| compound | method | remark | tensile modulus [GPa] |
|---|---|---|---|
| Si-Na-Al-O glass (cation ratio Si:Na:Al = 70:21:9) | ML-r2SCAN+rVV10 | a learned potential made the glass | 59 |